Crystal	Symmetry	Method	V/N [Å3/atom]
Ni6GeS2	I4mm	ML-DFT-r2SCAN	12.2